| Crystal | Space group | Case | Functional | Work function Φ [eV] |
|---|---|---|---|---|
| Zr3Sn2 | P4/mbm | (221) surface | ML-r2SCAN | 4.03 |